Surrogate-model predictions

Q: What does estimated HSE give for the oxygen-carbon pair (O_N–C_i) in wurtzite AlN [P6_3mc, No. 186]?
A: The binding energy of the complex (energy cost of separating the pair) for Fermi level in the middle of the gap is 0.7 eV.

Q: What does surrogate HSE give for the carbon-hydrogen pair (C_Hf–H_i) in baddeleyite-type HfO2 (remark: shallow levels aren't counted)?
A: The (1+/2+) double donor level above the valence band is 0.41 eV.

Q: What does estimated HSE give for the titanium-nitrogen pair (Ti_Ge–N_i) in α-quartz GeO2 (remark: shallow levels aren't counted)?
A: The (0/1+) donor level above the valence band is 2.71 eV.

Task: estimate the estimated HSE result for Ni on Mo's site next to Si on Mo's site in 2H-MoS2 [P63/mmc].
Answer: binding energy of the complex (energy cost of separating the pair) for Fermi level at the valence band maximum 0.28 eV